{"compound": "(101) Ag4S2Se2Si surface", "space_group": "Pnnm", "method": "ML-r²SCAN", "predicted surface bandgap E_g [eV]": 0.9}
{"compound": "(110) BaFe6K2O11 surface", "space_group": "P4bm", "method": "ML-r²SCAN+U", "predicted surface bandgap E_g [eV]": 1.5}
{"compound": "(101) N2NaU surface", "space_group": "I4_1/amd", "method": "ML-r²SCAN", "predicted surface bandgap E_g [eV]": 0.6}
{"compound": "(110) F4RbSb surface", "space_group": "Pbam", "method": "ML-r²SCAN", "predicted surface bandgap E_g [eV]": 4.9}
{"compound": "(10-10) CaNb2O9Sr3 surface", "space_group": "P-3m1", "method": "ML-r²SCAN", "predicted surface bandgap E_g [eV]": 3.1}
{"compound": "BaCu2SnTe2S2", "space_group": "C2", "system": "(100) surface", "method": "ML-r²SCAN+rVV10", "predicted surface bandgap E_g [eV]": 0.6}
{"compound": "(111) CrPS4 surface", "space_group": "C2/m", "method": "ML-r²SCAN+rVV10", "predicted surface bandgap E_g [eV]": 1.3}
{"compound": "Li2YLu4Mg2AlS12", "space_group": "I-42m", "system": "(103) surface", "method": "ML-r²SCAN", "predicted surface bandgap E_g [eV]": 2.1}
{"compound": "(010) AgBSSe surface", "space_group": "Cc", "method": "ML-r²SCAN", "predicted surface bandgap E_g [eV]": 1.7}
{"compound": "(010) Se7SiSn2Sr4Te2 surface", "space_group": "Cc", "method": "ML-r²SCAN+rVV10", "predicted surface bandgap E_g [eV]": 1.2}
{"compound": "(01-1) CuC2NH2Cl surface", "space_group": "P-1", "method": "ML-r²SCAN+rVV10", "predicted surface bandgap E_g [eV]": 1.1}
{"compound": "(021) MoNb2O8 surface", "space_group": "C2/m", "method": "ML-r²SCAN", "predicted surface bandgap E_g [eV]": 1.3}
{"compound": "(101) Cl2FGa surface", "space_group": "Pnna", "method": "ML-r²SCAN", "predicted surface bandgap E_g [eV]": 4.2}
{"compound": "(100) BaP4 surface", "space_group": "P2_1/c", "method": "ML-r²SCAN", "predicted surface bandgap E_g [eV]": 0.5}
{"compound": "(001) AgInSe2 surface", "space_group": "I-42d", "method": "ML-r²SCAN+rVV10", "predicted surface bandgap E_g [eV]": 0.3}
{"compound": "(01-12) CaMnO3 surface", "space_group": "R-3", "method": "ML-r²SCAN", "predicted surface bandgap E_g [eV]": 1.9}
{"compound": "(0001) Ba3O9P2Sr surface", "space_group": "P-3m1", "method": "ML-r²SCAN", "predicted surface bandgap E_g [eV]": 2.9}
{"compound": "(100) Fr2P2Se7Sm surface", "space_group": "C2", "method": "ML-r²SCAN+rVV10", "remark": "4f levels left out", "predicted surface bandgap E_g [eV]": 1.7}
{"compound": "(001) GaNbO4 surface", "space_group": "P2/c", "method": "ML-r²SCAN", "predicted surface bandgap E_g [eV]": 3.3}
{"compound": "MnSeO4", "space_group": "Pmn21", "system": "(010) surface", "method": "ML-r²SCAN", "predicted surface bandgap E_g [eV]": 2.7}
{"compound": "(001) Ba2S4SnSr surface", "space_group": "P2/m", "method": "ML-r²SCAN+rVV10", "predicted surface bandgap E_g [eV]": 1.8}
{"compound": "(11-2) As2Fe2H2O10Zn surface", "space_group": "C2/m", "method": "ML-r²SCAN+U", "predicted surface bandgap E_g [eV]": 2.1}
{"compound": "(311) GeS surface", "space_group": "Fm-3m", "method": "ML-r²SCAN+rVV10", "predicted surface bandgap E_g [eV]": 0.4}
{"compound": "AgFeAs2O7", "space_group": "P-1", "system": "(001) surface", "method": "ML-r²SCAN+U", "predicted surface bandgap E_g [eV]": 1.6}